Output of a DFT surrogate for known or invented materials (not simulated directly)

* NiGa2GeO6 (C2/c), at 300 K: ML-r2SCAN+U isotopically pure lattice thermal conductivity 20.4 W/(m K)
* Ba$_{2}$PbO$_{4}$ (Pbam, no. 55), temperature: 300 K: ML-r²SCAN isotopically pure lattice thermal conductivity 3.8 W/(m K)
* CaYLiO$_{2}$Se (Cmcm, no. 63), temperature: 300 K: ML-r2SCAN+rVV10 isotopically pure lattice thermal conductivity 5.7 W/(m K)
* Bi2OS2 (Cm): ML-r2SCAN+rVV10 mean lattice thermal conductivity with one isotope of each element at 300 K by the Boltzmann equation in r2SCAN 1.87 W/(m K)
* In$_{3}$GaRh$_{2}$F$_{16}$ (R$\bar{3}$, no. 148), temperature: 300 K: ML-r²SCAN isotopically pure lattice thermal conductivity 4.8 W/(m K)
* Ca$_{5}$SSe$_{4}$ (I4/m, no. 87), temperature: 300 K: ML-r2SCAN+rVV10 isotopically pure lattice thermal conductivity 12.3 W/(m K)
* PbTi$_{2}$O$_{6}$ (P$\bar{3}$1m, no. 162): ML-r²SCAN mean lattice thermal conductivity with one isotope of each element at 300 K by the Boltzmann equation in r2SCAN 6.4 W/(m K)
* CaMnP4O12 (C2/c), at T = 300 K: ML-r2SCAN+U isotopically pure lattice thermal conductivity 1.07 W/(m K)
* Fe$_{2}$TeS (C2, no. 5), temperature: 300: ML-r²SCAN mean lattice thermal conductivity with one isotope of each element at 300 K by the Boltzmann equation in r2SCAN 3.6 W/(m K)
* BaSrThB$_{2}$O$_{7}$ (C2/m, no. 12): ML-r²SCAN mean lattice thermal conductivity with one isotope of each element at 300 K by the Boltzmann equation in r2SCAN 1.55 W/(m K)
* Mg$_{4}$Zr$_{3}$O$_{10}$ (Pbca, no. 61): ML-r²SCAN mean lattice thermal conductivity with one isotope of each element at 300 K by the Boltzmann equation in r2SCAN 2.95 W/(m K)
* Rb2Ag2Se3S3 (Cmc21), at 300 K: ML-r²SCAN isotopically pure lattice thermal conductivity 0.38 W/(m K)
* FeSi15As6N2 (Pnnm), at 300 K: ML-r²SCAN isotopically pure lattice thermal conductivity 18.8 W/(m K)
* CsSrNbO$_{4}$ (Pnma, no. 62), temperature: 300 K: ML-r2SCAN+rVV10 isotopically pure lattice thermal conductivity 1.23 W/(m K)
* ScCu2O4 (C2/c), at 300 K: ML-r²SCAN isotopically pure lattice thermal conductivity 13.9 W/(m K)
* Li$_{2}$Se (I4/mmm, no. 139): ML-r²SCAN mean lattice thermal conductivity with one isotope of each element at 300 K by the Boltzmann equation in r2SCAN 6.8 W/(m K)
* Ba$_{6}$SbN$_{3}$ (P2$_{1}$/m, no. 11), temperature: 300 K: ML-r2SCAN+rVV10 isotopically pure lattice thermal conductivity 0.89 W/(m K)
* LiGaSi$_{5}$As$_{6}$ (P31m, no. 157), temperature: 300 K: ML-r2SCAN+rVV10 isotopically pure lattice thermal conductivity 11.3 W/(m K)
* K2Ni3S4 (Ibam), at 300 K: ML-r²SCAN isotopically pure lattice thermal conductivity 1.91 W/(m K)
* Sr2YBiO6 (Fm-3m), temperature: 300: ML-r²SCAN mean lattice thermal conductivity with one isotope of each element at 300 K by the Boltzmann equation in r2SCAN 2.03 W/(m K)
* Sr$_{3}$Sc$_{2}$O$_{6}$ (I4/mmm, no. 139), temperature: 300 K: ML-r²SCAN isotopically pure lattice thermal conductivity 3.8 W/(m K)
* CaMgSc$_{4}$O$_{8}$ (Cc, no. 9): ML-r²SCAN mean lattice thermal conductivity with one isotope of each element at 300 K by the Boltzmann equation in r2SCAN 7.5 W/(m K)
* NaAg$_{2}$PS$_{4}$ (P1, no. 1), temperature: 300: ML-r²SCAN mean lattice thermal conductivity with one isotope of each element at 300 K by the Boltzmann equation in r2SCAN 0.40 W/(m K)
* Ge6Ru8Mo3As6Te5Se2S15 (P3), temperature: 300: ML-r2SCAN+rVV10 mean lattice thermal conductivity with one isotope of each element at 300 K by the Boltzmann equation in r2SCAN 21.6 W/(m K)